All results below come from a machine-learned surrogate that estimates what the named method would give; none is a calculation or measurement. Some random noise has been added.

Checked the ML-predicted r2SCAN+rVV10 relaxed film-substrate work of separation for Pt(001) on Li₂O(110) (antifluorite type) with 12.5 atoms of O per square nanometre where the two meet (remark: this method failed a lab check: a work of adhesion's change between two substrates) and got 1.69 J m-2.
ML-predicted r2SCAN+rVV10 predicts the film-substrate work of separation (including relaxation, with the impurity remaining on the surface where it is more stable) for the TiN(001)/PtSi(011) (MnP type) stack with 1/4 ML of H between the layers (remark: this method has passed no lab check, and failed one on pairs that react) to be 0.82 J m-2.
Here the relaxed separation work (lower of the values for leaving the impurity on the film or on the substrate) for an interface holding 8.8 P atoms per square nanometre between Au(001) and IrO₂(110) (rutile type) (remark: not checked against measurements) is given by ML-predicted r2SCAN as about 1.22 J m-2.
System: the Sb(0001)/Sc₂O₃(110) (bixbyite type) stack with O at a dose of 1.2e15 cm^-2 between the layers (remark: this method failed a lab check: a work of adhesion's change between two substrates); functional: ML-predicted r2SCAN+rVV10; separation energy per unit area (after relaxation, impurity kept on the side that minimizes the energy): about 1.1 J m-2.
For the work of separation of Ta₂C(011̄1) (anti-CdI2 type) covered first with 5.7e14 atoms/cm² of Mn and then with Ce(001) (remark: this method has passed no lab check, and failed one on pairs that react), ML-predicted r2SCAN+rVV10 yields about 3.5 J m-2.
Method: ML-predicted r2SCAN+rVV10; property: work of separation (relaxed separated slabs minus the joined interface, per unit area, with the impurity on its preferred side); structure: the Au(001)/Ru-terminated RuSi(111) (caesium chloride type) interface with O impurities at 6.8e14 cm⁻² (remark: this method has passed no lab check, and failed one on pairs that react); value: 0.9 J m-2.
The ML-predicted r2SCAN result for the relaxed separation work of AlF₃(112̄0) (rhombohedral trifluoride type) covered first with 1.4e15 S atoms per square centimetre and then with Ni(111) (remark: not checked against measurements) is 0.09 J m-2.
If ML-predicted r2SCAN is used for the interface between Ag(111) and Ta-terminated TaB₂(0001) (aluminium diboride type) containing an amount of O equivalent to 0.83 ML (remark: not checked against measurements), the resulting relaxed work of separation (cost per unit area of detaching the film, with the impurity on the more favourable face) is about 0.9 J m-2.
In the ML-predicted r2SCAN description of the Bi(0001)-on-YOF(0001) (rhombohedral oxyfluoride type) interface carrying F at a dose of 2.7e14 cm^-2 (remark: not checked against measurements), the relaxed adhesion energy (work per area to split the interface, minimized over which surface keeps the impurity) is about 0.2 J m-2.
The work of separation that ML-predicted r2SCAN+rVV10 assigns to Pt(111) deposited over O at a coverage of 3/4 ML on SnO₂(101) (rutile type) (remark: this method failed a lab check: a work of adhesion's change between two substrates) is 0.43 J m-2.
ML-predicted r2SCAN | the Cu(001)/V₂C(111) (ζ-Fe2N type) stack with Cl at 10.1 atoms per nm² between the layers (remark: not checked against measurements) | film-substrate work of separation (including relaxation, with the impurity remaining on the surface where it is more stable) | 0.3 J m-2
Modelling the Cr(110)-on-KCl(110) (rock salt type) interface carrying an amount of C equivalent to 3/4 ML (remark: this method failed a lab check: a work of adhesion's change between two substrates) with ML-predicted r2SCAN+rVV10, one finds that the interfacial work of separation (both surfaces relaxed, impurity retained by the one that binds it more strongly) is 0.7 J m-2.
Entry for the Cu₃Au(111)/VB(101) (CrB type) junction incorporating 3.0 C atoms per square nanometre (remark: this method has passed no lab check, and failed one on pairs that react): ML-predicted r2SCAN+rVV10 work of adhesion (energy per area to part the interface into relaxed surfaces, leaving the impurity where the energy is lower) = about 3.0 J m-2.
With exchange and correlation described by ML-predicted r2SCAN+rVV10, the work of separation (relaxed, with the impurity staying on whichever surface gives the lower energy) for Sc₂O₃(110) (bixbyite type) coated with Ba(110), with B at 9.5 atoms per nm² at the boundary (remark: this method failed a lab check: a work of adhesion's change between two substrates) is 0.9 J m-2.
